Estimated by a model fitted to DFT

3C-SiC, Be_{i} migration, net charge 0; surrogate DFT (r2SCAN); migration barrier: 2.12 eV
θ-Al2O3, diffusion of the As_{O}-V_{O} complex, singly negative; ML-DFT (r2SCAN); migration barrier: 4.17 eV
ZnTe in F-43m, Sb migration by the vacancy mechanism, zinc-blende, on Zn's site, paired with a vacancy of Zn, charge -1; ML-predicted DFT (r2SCAN); migration barrier: 1.57 eV
tetragonal ZrO2, diffusion of the Ta_{Zr}-V_{Zr} complex, triply negative; surrogate DFT (r2SCAN); migration barrier: 3.45 eV
zinc-blende GaSb, Mn_{i} migration, triply positive; ML-DFT (r2SCAN); migration barrier: 0.81 eV
TiO2 in P42/mnm, Be migration by the vacancy mechanism, rutile, on Ti's site, paired with a vacancy of Ti, charge -6; ML-DFT (r2SCAN); migration barrier: 1.48 eV
β-Si3N4, B_{i} migration, net charge 0; ML-estimated DFT (r2SCAN); migration barrier: 1.04 eV
GeO2 in P3121, vanadium migration by the interstitial mechanism, α-quartz, charge +5; ML-predicted DFT (r2SCAN); migration barrier: 0.99 eV
zinc-blende AlAs, Ga_{i} migration, singly positive; surrogate DFT (r2SCAN); migration barrier: 1.23 eV
rutile SnO2, Mn_{i} migration, singly positive; ML-DFT (r2SCAN); migration barrier: 0.42 eV
wurtzite BeO, Fe_{i} migration, doubly positive; ML-DFT (r2SCAN); migration barrier: 1.7 eV
α-quartz SiO2, Cr_{i} migration, triply positive; estimated hybrid DFT (HSE06); migration barrier: 0.51 eV